This document contains no calculations or measurements, only machine-learned estimates of what each named method would give. Some random noise has been added.

What does estimated HSE06 give for the binding energy (energy released when two neutral defects form a neutral pair) of substitutional Mn immediately neighbouring Nb at a site normally held by Si in silicon? 3.05 eV.
In this work, the neutral-pair binding energy (positive when the pair is more stable than its separate neutral parts) for substitutional Nb adjacent to Zr at a site normally held by Ge in germanium at the estimated HSE06 level is 1.86 eV.
For the pair binding strength (energy by which the neutral pair lies below its separate neutral constituents) for an extra Zr atom between lattice sites immediately neighbouring P occupying one Ge site in germanium, the estimated HSE06 value is 0.8 eV.
Estimated HSE06 total vacancy-dopant binding energy for a vacancy decorated with one Sb and three Ga on adjacent substitutional sites in Ge (Fd-3m) (remark: all defects neutral): about 3.4 eV.
What does estimated HSE06 give for the neutral binding energy (referenced to the two isolated neutral defects, positive if pairing is favoured) of SiGe, ordered as zinc blende (the real alloy is random) with Sr at a site normally held by Si sitting right next to Pd occupying one Si site? about 0.9 eV.
The predicted neutral binding energy (referenced to the two isolated neutral defects, positive if pairing is favoured) for the V_Ge defect and one Br atom in place of a host Si atom side by side in SiGe, ordered as zinc blende (the real alloy is random), using estimated HSE06, is 2.84 eV.
Result for one Co atom in place of a host Si atom immediately neighbouring the Ca_Si substitutional defect in SiGe (F-43m) (remark: all defects neutral), estimated HSE06 level, defect-defect binding energy: about 1.0 eV.
If estimated HSE06 is used for an interstitial Zn atom next to the Zr_Si substitutional defect in SiGe, ordered as zinc blende (the real alloy is random) (remark: all defects neutral), the resulting binding energy is 2.73 eV.
We consider Ru at an interstitial site as a nearest neighbour of one Al atom in an interstitial position in Si (Fd-3m), for which the estimated HSE06 binding energy (neutral pair relative to its separate neutral parts, positive if bound) is about 0.6 eV.
